{"compound": "Pd2PtGa8", "space_group": "C2/m", "method": "ML-r²SCAN", "formation energy [eV atom⁻¹]": -0.4}
{"compound": "NdMg2Ag", "space_group": "Fm-3m", "method": "ML-r²SCAN", "bulk modulus K [GPa]": 51}
{"compound": "SrCrP3", "space_group": "Pm-3m", "method": "ML-r²SCAN, quasi-harmonic to first order", "mean linear thermal expansion coefficient at 300 K from r2SCAN [ppm/K]": 14}
{"compound": "K2UO4 (potassium uranate)", "space_group": "I4/mmm", "system": "H interstitial", "method": "ML-DD-RSH-CAM", "remark": "further charges may be stable", "charge-state transition level (0/+) referenced to the VBM [eV]": 3.1}
{"compound": "Ra5Dy8Zn4O21", "space_group": "I4/m", "method": "ML-r²SCAN", "effective mass of holes [m0]": 1.7}
{"compound": "AuGeNbO5", "space_group": "Pca21", "method": "ML-r²SCAN, quasi-harmonic to first order", "mean linear thermal expansion coefficient at 300 K from r2SCAN [ppm/K]": 4}
{"compound": "Cr2Ni8Bi", "space_group": "Immm", "method": "ML-r²SCAN", "Drude plasma frequency [eV]": 2.3}
{"compound": "Ba3SrCa2Mo2O12", "space_group": "P1", "system": "(1-10) slab", "method": "ML-r²SCAN+rVV10", "specific surface energy [J/m^2]": 1.2}
{"compound": "Y6VBiO6", "space_group": "C2/m", "method": "ML-r²SCAN", "bulk modulus K [GPa]": 107}
{"compound": "Amm2 BaTiO3(100) on Cmcm BaZnOS(010)", "method": "ML-r²SCAN+rVV10 with HSE06 band edges", "valence-band offset (BaTiO3 minus BaZnOS) [eV]": -0.8}
{"compound": "Mg2Er on a Si(111) substrate, with W segregation", "method": "ML-r²SCAN with HSE06 band edges", "remark": "this method failed a lab check; 4f levels left out", "barrier height ΦBn [eV]": 0.3}
{"compound": "HfZr2Zn3Pt2Au4", "space_group": "R3m", "method": "ML-r²SCAN", "formation energy [eV atom⁻¹]": -0.6}
{"compound": "Pt3Si on a Ge(110) substrate", "method": "ML-r²SCAN with HSE06 band edges", "remark": "this method failed a lab check", "barrier height ΦBn [eV]": 0.6}
{"compound": "Al0.6875Ga0.3125P/In0.125Ga0.875P0.75Sb0.25 interface, pseudomorphic on AlAs0.3125P0.6875(001)", "method": "ML-HSE06 with spin–orbit coupling", "remark": "this method failed a lab check", "conduction-band offset (In0.125Ga0.875P0.75Sb0.25 minus Al0.6875Ga0.3125P) [eV]": 0.4}
{"compound": "HfZn3Si6O17", "space_group": "P1", "system": "(010) slab", "method": "ML-r²SCAN", "E_vac − E_VBM [eV]": 7.5}
{"compound": "CdTl2GePo4", "space_group": "I-42m", "method": "ML-r²SCAN+rVV10", "formation energy [eV atom⁻¹]": -0.1}